Neural-network predictions for materials that may not exist (not first-principles results):

CuAu(101) on RhSi(001) (FeSi structure); ML-r²SCAN+rVV10 (remark: this method failed a lab check); work of separation: 2.48 J/m²
Tl(0001)–KCl(001) interface; ML-r²SCAN+rVV10 (remark: this method failed a lab check); work of separation: 0.24 J/m²
Os(0001)–Ta₂O₅(110) interface; ML-r²SCAN+rVV10 (remark: this method failed a lab check); work of separation: 1.40 J/m²
CuAu(101)–B-terminated ZrB₂(0001) interface; ML-r²SCAN+rVV10 (remark: this method failed a lab check); work of separation: 3.37 J/m²